formula	theory	smallest cross-interface atomic separation [Å]
PtSb(10-10) [P6₃/mmc]/Pt(110) [Fm-3m] interface	ML-r2SCAN+rVV10	2.58
Al₅C₃N(0001) [P6₃/mmc]/Sr₂B₂O₅(001) [P2₁/c] interface	ML-r2SCAN+rVV10	1.91
Zn(0001) [P6₃/mmc]/Bi₂Se₃(0001) [R-3m] interface	ML-r2SCAN+rVV10	2.79
Pm-3n V3Si(100) on Fd-3m ZnGa2O4(111)	ML-r2SCAN+rVV10	1.94
Ca(111) [Fm-3m]/CdTe(100) [F-43m] interface	ML-r2SCAN+rVV10	2.99
Ga₂O₃(0001) [R-3c]/MnF₂(101) [P4₂/mnm] interface	ML-r2SCAN+rVV10	1.92
RuAl(110) [Pm-3m]/MgRh₂O₄(111) [Fd-3m] interface	ML-r2SCAN+rVV10	1.92
I4/mmm La2O2Te(101) on P-3m1 CaMg2As2(10-11)	ML-r2SCAN+rVV10	1.99
ZrB₁₂(100) [Fm-3m]/CoPt(001) [P4/mmm] interface	ML-r2SCAN+rVV10	2.06
YCrO₃(100) [Pnma]/ZrO₂(001) [P4₂/nmc] interface, lattice match 2	ML-r2SCAN+rVV10	2.02
Zn(0001) [P6₃/mmc]/BaAgP(10-10) [P6₃/mmc] interface	ML-r2SCAN+rVV10	2.41
Au(100) [Fm-3m]/RbBr(100) [Fm-3m] interface	ML-r2SCAN+rVV10	3.03
Ti₃Al(0001) [P6₃/mmc]/Ge(110) [Fd-3m] interface, lattice match 2	ML-r2SCAN+rVV10	2.50
P6/mmm SrAg5(0001) on Fd-3m LiGa(100)	ML-r2SCAN+rVV10	2.54
Al(110) [Fm-3m]/Sr₂ZnN₂(001) [I4/mmm] interface	ML-r2SCAN+rVV10	1.83
Pm-3m Ti3InN(100) on F-43m TmNiSb(110)	ML-r2SCAN+rVV10	2.21